According to ML-r²SCAN with HSE06's shift, amorphous Zn–W–Si–Mg–O (23.9 at.% Zn, 6.5 at.% W, 6.1 at.% Si, 4 at.% Mg and 59.5 at.% O) (remark: a learned potential made the glass; this method failed a lab check) has a predicted Tauc band gap of 3.99 eV.
According to ML-r²SCAN with HSE06's shift, amorphous Ge31Sb25Te24As20 (remark: a learned potential made the glass; this method failed a lab check) has a predicted Tauc band gap of 0.33 eV.
According to ML-r²SCAN with HSE06's shift, amorphous B22.4Al13.6In4O60 (remark: a learned potential made the glass; this method failed a lab check) has a predicted Tauc band gap of 5.29 eV.
According to ML-r²SCAN with HSE06's shift, amorphous Ge30Se46Te24 (remark: a learned potential made the glass; this method failed a lab check) has a predicted Tauc band gap of 1.07 eV.
At the ML-r²SCAN with HSE06's shift level, amorphous Si–Y–O (21.1 at.% Si, 14.7 at.% Y and 64.2 at.% O) (remark: a learned potential made the glass; this method failed a lab check) shows a predicted Tauc band gap of 6.42 eV.
At the ML-r²SCAN with HSE06's shift level, amorphous SnAsTeSe (atomic ratio Sn:As:Te:Se = 24:9:6:61) (remark: a learned potential made the glass; this method failed a lab check) shows a predicted Tauc band gap of 1.04 eV.
At the ML-r²SCAN with HSE06's shift level, amorphous As17Hf20Sb32Te31 (remark: a learned potential made the glass; this method failed a lab check) shows a predicted Tauc band gap of 0.87 eV.
According to ML-r²SCAN with HSE06's shift, amorphous Al29.4Zr6.9Hf1.9O61.8 (remark: a learned potential made the glass; this method failed a lab check) has a predicted Tauc band gap of 5.60 eV.
At the ML-r²SCAN with HSE06's shift level, amorphous Al–P–B–O–N (33.2 at.% Al, 6.5 at.% P, 3.4 at.% B, 28.4 at.% O and 28.4 at.% N) (remark: a learned potential made the glass; this method failed a lab check) shows a predicted Tauc band gap of 4.70 eV.
At the ML-r²SCAN with HSE06's shift level, amorphous Ba36.4Si9.1O54.5 (remark: a learned potential made the glass; this method failed a lab check) shows a predicted Tauc band gap of 4.20 eV.
At the ML-r²SCAN with HSE06's shift level, amorphous Ti–Nb–Si–W–O (15.5 at.% Ti, 9.9 at.% Nb, 3.4 at.% Si, 2.2 at.% W and 69 at.% O) (remark: a learned potential made the glass; this method failed a lab check) shows a predicted Tauc band gap of 4.10 eV.
According to ML-r²SCAN with HSE06's shift, amorphous As5Se62Te33 (remark: a learned potential made the glass; this method failed a lab check) has a predicted Tauc band gap of 0.87 eV.
At the ML-r²SCAN with HSE06's shift level, amorphous Hf71Si29 oxynitride with 8% N (remark: a learned potential made the glass; this method failed a lab check) shows a predicted Tauc band gap of 4.85 eV.
At the ML-r²SCAN with HSE06's shift level, amorphous Ga–P–Ge–O (24.4 at.% Ga, 9 at.% P, 2.5 at.% Ge and 64.1 at.% O) (remark: a learned potential made the glass; this method failed a lab check) shows a predicted Tauc band gap of 4.40 eV.
According to ML-r²SCAN with HSE06's shift, amorphous Ti73Fe27 oxide (remark: a learned potential made the glass; this method failed a lab check) has a predicted Tauc band gap of 3.91 eV.
At the ML-r²SCAN with HSE06's shift level, amorphous Al–Pb–O (26.5 at.% Al, 16.9 at.% Pb and 56.6 at.% O) (remark: a learned potential made the glass; this method failed a lab check) shows a predicted Tauc band gap of 3.51 eV.
According to ML-r²SCAN with HSE06's shift, amorphous Si–B–Al–O–N (26.4 at.% Si, 9.3 at.% B, 3.1 at.% Al, 41 at.% O and 20.2 at.% N) (remark: a learned potential made the glass; this method failed a lab check) has a predicted Tauc band gap of 5.49 eV.
According to ML-r²SCAN with HSE06's shift, amorphous GeSbSe (atomic ratio Ge:Sb:Se = 23:25:52) (remark: a learned potential made the glass; this method failed a lab check) has a predicted Tauc band gap of 0.97 eV.
According to ML-r²SCAN with HSE06's shift, amorphous Te81Ti12Ni4Co3 oxide (remark: a learned potential made the glass; this method failed a lab check) has a predicted Tauc band gap of 3.52 eV.
According to ML-r²SCAN with HSE06's shift, amorphous Sc–Si–O (20.6 at.% Sc, 16.2 at.% Si and 63.2 at.% O) (remark: a learned potential made the glass; this method failed a lab check) has a predicted Tauc band gap of 5.90 eV.
At the ML-r²SCAN with HSE06's shift level, amorphous SnInSe (atomic ratio Sn:In:Se = 56:13:31) (remark: a learned potential made the glass; this method failed a lab check) shows a predicted Tauc band gap of 0.27 eV.
According to ML-r²SCAN with HSE06's shift, amorphous Al–Hf–Zr–O–N (20.7 at.% Al, 11.1 at.% Hf, 6.5 at.% Zr, 52.4 at.% O and 9.3 at.% N) (remark: a learned potential made the glass; this method failed a lab check) has a predicted Tauc band gap of 4.34 eV.
At the ML-r²SCAN with HSE06's shift level, amorphous Sn35W23Ge22Ag20 oxide (remark: a learned potential made the glass; this method failed a lab check) shows a predicted Tauc band gap of 3.47 eV.
According to ML-r²SCAN with HSE06's shift, amorphous P–Ba–O–N (23.8 at.% P, 14.6 at.% Ba, 36.3 at.% O and 25.2 at.% N) (remark: a learned potential made the glass; this method failed a lab check) has a predicted Tauc band gap of 4.91 eV.